Estimated by a model fitted to DFT

surrogate r2SCAN gives substitutional Cl on the O sublattice diffusing with a O vacancy in charge state +1 in bixbyite In2O3 an energy barrier for diffusion (excluding formation) of 2.62 eV.
surrogate HSE06 predicts that Ta in interstitial configuration in the 0 charge state in AlAs (zinc-blende) has a long-range migration barrier of 1.75 eV.
estimated HSE06 gives C_Y with a neighbouring V_Y [-2] in YOF (space group R-3m) (rhombohedral) a migration barrier of 3.2 eV.
estimated HSE06 gives Ti migration by the interstitial mechanism in WSe2 (space group P63/mmc) (bulk 2H, charge +1) a diffusion barrier of 1.55 eV.
surrogate HSE06 gives migration of interstitial B in ZnTe (space group F-43m) (zinc-blende, charge +3) a kinetic barrier to long-range diffusion of 1.02 eV.
ML-estimated r2SCAN predicts that Ru migration by the interstitial mechanism in CdTe (space group F-43m) (zinc-blende, charge +2) has an energy barrier for diffusion (excluding formation) of 0.96 eV.
estimated r2SCAN predicts that Ta_i with charge -1 in Ge (space group Fd-3m) (diamond-cubic) has a hopping barrier for long-range diffusion of 1.5 eV.
estimated r2SCAN predicts that As migration by the interstitial mechanism in WS2 (space group P63/mmc) (bulk 2H, charge -1) has a diffusion barrier of 1.04 eV.
ML-predicted HSE06 gives interstitial Zn [0] in InGaAs2 (space group P-4m2) (ordered zinc-blende) a migration barrier of 0.6 eV.
surrogate r2SCAN predicts that interstitial Cr diffusion in InP (space group F-43m) (zinc-blende, charge +2) has a migration enthalpy of 0.97 eV.
ML-predicted r2SCAN predicts that Sn migration by the vacancy mechanism in SiC (space group P63mc) (4H, on Si's site, paired with a vacancy of Si, charge +1) has a migration barrier of 6.35 eV.
estimated HSE06 gives interstitially diffusing La [+3] in SiGe (ordered zinc-blende) a rate-limiting migration barrier of 1.72 eV.
ML-r2SCAN gives Be_Ir–V_Ir pair in Ir (fcc) a migration barrier of 1.78 eV.
estimated r2SCAN gives W migration by the interstitial mechanism in ZrO2 (space group P21/c) (monoclinic, charge +3) a rate-limiting migration barrier of 2.74 eV.
ML-predicted r2SCAN gives Pd atom at an interstitial site carrying total charge 0 in HfO2 (polar orthorhombic) a hopping barrier for long-range diffusion of 1.16 eV.
ML-HSE06 gives Mo_int, q = +2 in GeO2 (space group P3121) (α-quartz) a migration enthalpy of 1.24 eV.
surrogate r2SCAN predicts that vacancy-assisted Re on Ga sites (with V_Ga) [+1] in GaN (wurtzite) has a long-range migration barrier of 2.93 eV.
ML-r2SCAN predicts that S on interstitial sites with charge +2 in Y3Al5O12 (space group Ia-3d) (garnet) has a rate-limiting migration barrier of 1.23 eV.
ML-HSE06 gives the Sb interstitial carrying total charge +3 in Al2O3 (space group C2/m) (θ-phase) an energy barrier for diffusion (excluding formation) of 1.44 eV.
estimated HSE06 predicts that interstitial Cl diffusion in MgO (space group Fm-3m) (rock-salt, charge -1) has a migration barrier of 1.54 eV.
estimated HSE06 predicts that interstitial As atoms in the +3 charge state in Cu2O (cuprite) has a hopping barrier for long-range diffusion of 0.83 eV.
estimated HSE06 gives interstitial Mn carrying total charge 0 in Hf0.5Zr0.5O2 in hafnia's polar orthorhombic form, with Hf and Zr in alternate (001) planes an energy barrier for diffusion (excluding formation) of 1.88 eV.
ML-predicted HSE06 predicts that yttrium migration by the interstitial mechanism in La2O3 (space group P-3m1) (hexagonal, charge +3) has a migration energy of 1.59 eV.
surrogate HSE06 gives vacancy-assisted Te on O sites (with V_O) in charge state +2 in Ga2O3 (space group C2/m) (β-phase) a migration energy of 2.85 eV.